| crystal | symmetry | method | result |
|---|---|---|---|
| La6Mg23Si | Pmmm | ML-r²SCAN, quasi-harmonic to first order | mean linear thermal expansion at 300 K by r2SCAN 16 10⁻⁶/K |
| Ca4Tb2Cu5Ag2Sn5 | P1 | ML-r²SCAN, quasi-harmonic to first order | mean linear thermal expansion at 300 K by r2SCAN 16 10⁻⁶/K |
| iron diantimonide | Pnnm | ML-r2SCAN | mean linear thermal expansion at 300 K 11 ppm/K |
| MgMn4S5 | I4/mmm | ML-r²SCAN, quasi-harmonic to first order | mean linear thermal expansion at 300 K by r2SCAN 15 10⁻⁶/K |
| BaAl4Zn2MoO12 | P31m | ML-r2SCAN | mean linear thermal expansion at 300 K 7 ppm/K |
| CaCoRhSi2 | I-4m2 | ML-r²SCAN, quasi-harmonic to first order | mean linear thermal expansion at 300 K by r2SCAN 9 10⁻⁶/K |
| aluminum antimonide | C2/m | ML-r²SCAN+rVV10 | mean linear thermal expansion at 300 K 6 ppm/K |
| MgZnNi2O4 | Pnma | ML-r²SCAN, quasi-harmonic to first order | mean linear thermal expansion at 300 K by r2SCAN 10 10⁻⁶/K |
| AmB4O8 | C2/c | ML-r2SCAN | mean linear thermal expansion at 300 K 5 ppm/K |
| zinc silicon nitride | I-42d | ML-r²SCAN, quasi-harmonic to first order | mean linear thermal expansion at 300 K by r2SCAN 4 10⁻⁶/K |
| Cu7Te3PSe5 | P4/n | ML-r²SCAN+rVV10 | mean linear thermal expansion at 300 K 13 ppm/K |
| Ba4SnP4 | P42/nmc | ML-r²SCAN+rVV10, quasi-harmonic to first order | mean linear thermal expansion at 300 K by r2SCAN 12 10⁻⁶/K |
| FeTl3S6 | P21/m | ML-r²SCAN+rVV10, quasi-harmonic to first order | mean linear thermal expansion at 300 K by r2SCAN 20 10⁻⁶/K |
| ZrRhGe | Cmcm | ML-r²SCAN, quasi-harmonic to first order | mean linear thermal expansion at 300 K by r2SCAN 9 10⁻⁶/K |
| Zn3BeSe4 | I-42m | ML-r²SCAN, quasi-harmonic to first order | mean linear thermal expansion at 300 K by r2SCAN 8 10⁻⁶/K |
| BaPdNpTe3 | P21/m | ML-r2SCAN | mean linear thermal expansion at 300 K 15 ppm/K |